Cd3V2O8 (space group P21), (10-2) surface / an ML model of the study of adsorption in HSE06 (starting from r2SCAN's structures) / energy of adsorption of CO from the Heyd–Scuseria–Ernzerhof (HSE06) functional -0.39 eV
Ba2Fe2O5 (space group Imma), Ba and Fe on each other's sites, charge: 0 / ML-r2SCAN+U / formation energy of a pair of neighbouring anti-site defects 3.67 eV
SrIn2F8 (space group C2/m, no. 12) / ML-DFT (r2SCAN) / predicted E_gap 4.86 eV
Sr5Ge3/AlSb (001) Schottky contact / ML-DFT (r2SCAN) / specific interface energy γ_i -0.57 J m-2
TiN (001) on LaScO3 (100) / ML-r2SCAN+rVV10 with HSE06 band edges / n-type barrier height 1.63 eV
Mg2TiZr6 (space group I41/amd, no. 141), (110) surface / ML-DFT (r2SCAN) / E_vac − E_F 3.73 eV
KZn2H5 (space group Pnma, no. 62) / ML-DFT (r2SCAN) / ε(0) 7.4
NiAl(110) on Li2CO3(001) (zabuyelite structure) / ML-r2SCAN+rVV10 (remark: this method failed a lab check) / work of interfacial separation per unit area 0.35 J m-2
SiSeS (space group C2/m, no. 12), substitutional F on the Se site (F_Se) / ML-hybrid DFT (HSE06) (remark: further charges may be stable) / transition level ε(+1/0) measured from the VBM 1.49 eV
Pn-3m Ag2O (110) with an I-42d CuBSe2 (101) overlayer / ML-r2SCAN+rVV10 with HSE06 band edges / valence band offset (film relative to the substrate) 0.32 eV
In0.125Al0.0625Ga0.8125As0.125Sb0.875/Al0.625Ga0.375As0.625Sb0.375 interface, strained to InP0.5Sb0.5 (001) / ML-HSE06 with spin–orbit coupling (remark: this method failed a lab check) / valence band offset (first layer relative to the second layer) 0.29 eV
Mg3Cu2Se5 (space group C2) / ML-DFT (r2SCAN) / electronic part of the relative permittivity (ε_el) 7.73
SbAsO3 (space group P21/c, no. 14), substitutional Se on the As site (Se_As), defect formation energy minimized over growth conditions / ML-r2SCAN+rVV10 with HSE06 band edges (remark: further charges may be stable) / defect formation enthalpy with the Fermi energy at midgap 1.83 eV
K2AsRhF10 (space group R-3, no. 148) / ML-DFT (r2SCAN) (remark: without LO-TO splitting) / ω_max(Γ) 689 1/cm
Cu2AlBS4 (space group I-4, no. 82), substitutional Be on the B site (Be_B) / ML-r2SCAN with HSE06 band edges (remark: further charges may be stable) / acceptor ionization energy (0/−1) 0.35 eV
Ta5Ni21GeC7 (space group R-3c, no. 167) / ML-DFT (r2SCAN) / B_0 252 GPa
LiIrSe2 (space group P-3m1, no. 164) / ML-hybrid DFT (HSE06) / predicted E_gap 1.61 eV
amorphous Ta62Ga31Hf7 oxide / ML-r2SCAN with HSE06's shift (remark: a learned potential made the glass; this method failed a lab check) / predicted E_Tauc 4.83 eV
Cs3AlSb2 (space group Ibam, no. 72) / ML-r2SCAN+rVV10 / predicted E_gap 1.02 eV
InGaP (In fraction 0.25)/CdSSe (Se fraction 0.5625) interface, strained to AlP (001) / ML-HSE06 with spin–orbit coupling (remark: this method failed a lab check) / conduction band offset (second layer relative to the first layer) -0.92 eV
Li3Zn2HgAs3 (space group P212121) / ML-hybrid DFT (HSE06) / electronic part of the relative permittivity (ε_el) 11.8
BaZnSnS4 (space group Fdd2, no. 43) / ML-r2SCAN+rVV10 / predicted E_gap 2.82 eV
CoInNbS3 (space group P21/m, no. 11) / ML-hybrid DFT (HSE06) / predicted E_gap 0.26 eV
In3SbTe2 (space group P3m1), Br on Te's site / ML-hybrid DFT (HSE06) (remark: further charges may be stable) / transition level ε(+1/0) measured from the VBM 0.55 eV